Estimated by a model fitted to DFT

According to estimated HSE06, Br on O's site next to interstitial Cu in monoclinic HfO2 in P21/c has a binding energy (positive if they attract) (Br_O(+1) + Cu_i(-1) → Br_O–Cu_i(0)) of 0.88 eV.
At the estimated HSE06 level, Ga on the C site beside Be replacing a Si atom in 4H-SiC shows a charge-neutral pair binding energy of 2.95 eV.
At the ML-predicted HSE06 level, Ca on Al's site next to Re on Al's site in α-Al2O3 shows a complex binding energy, Ca_Al(-1) + Re_Al(0) → Ca_Al–Re_Al(-1) of 0.2 eV.
At the surrogate HSE06 level, Mo substituting for B and C at a site normally held by N side by side in BN in F-43m (remark: shallow levels aren't counted) shows a transition level for +1/0 relative to the VBM of 3.07 eV.
At the ML-r2SCAN level, interstitially diffusing La, q = +1 in Si (diamond-cubic) shows a migration energy of 1.33 eV.
According to ML-HSE06, the C_Ga-C_i pair in wurtzite GaN in P63mc has a binding energy with the Fermi level at the conduction band's bottom of 3.44 eV.